# Estimates from a network trained on simulations for known or invented materials (not simulated directly)

| compound | symmetry | case | method | remark | result |
|---|---|---|---|---|---|
| Ge4NAu | P4/mmm | - | ML-r2SCAN | - | minimum principal-axis bare plasma energy ħω_p,min 3.4 eV |
| AlHg2KS4 | I222 | - | ML-r²SCAN+rVV10 | - | vibrational free energy F_vib at T = 600 K -175 meV atom⁻¹ |
| BaCdAgPdRh2 | Pnma | - | ML-r2SCAN | - | C_abs/V of a small sphere in water (400–700 nm) 18 μm²/μm³ |
| Bi4Cd2YBa2 | C2/m | - | ML-r²SCAN+rVV10 | - | ε′(633 nm) 13 |
| CoFeGa2Mn3Lu2Sb | P2_1/c | - | ML-r2SCAN | - | ε_2^inter(1.5 eV) 24 |
| Y4Mn7Sn5Ge2C | P2/m | - | ML-r2SCAN | - | shear-wave speed c_s 2.6 km s⁻¹ |
| Ca2Si2Ag4Te4Se3S | C2 | - | ML-r2SCAN | - | α_e 0.9 |
| C5H6N2Se5 | P-1 | - | ML-r²SCAN+rVV10 shifted to the HSE06 gap | - | Δn at 589 nm 1.1 |
| Ba4SbSeO9 | P2_1/c | - | ML-r²SCAN shifted to the HSE06 gap | - | ideal solar cell efficiency for a 0.5 μm thick absorber with direct absorption only 5 % |
| Ag3Rb3As2 | R-3m | As_i defect | ML-HSE06 | further charges may be stable | (+1/0) donor level below the conduction band 1.5 eV |
| Zr4AlS8 | F-43m | - | ML-r2SCAN | - | R at λ = 450 nm 28 % |
| TiPO4 (titanium(III) orthophosphate) | Pmn2_1 | - | ML-r²SCAN+U and HSE06 | - | largest piezoelectric energy harvesting (PEH) figure of merit 2.0 GPa |
| P63/mmc MgMoN2(0001) on Cmce Bi2TeO6(010) | - | - | ML-r²SCAN+rVV10 | - | shortest interatomic distance across the interface 1.9 Å |
| Co3CeBa2Si2C3 | Pmmm | - | ML-r2SCAN | - | cohesive energy (E_coh) 5.2 eV atom⁻¹ |
| MgCu2GeTe3S | Cm | - | an ML model of an independent-particle absorption spectrum (r²SCAN, shifted to HSE06's gap) | - | real refractive index (589 nm) 3.2 |
| BaAl2O4 | P63 | - | ML-r2SCAN | - | mean LO phonon frequency ω_LO 41 meV |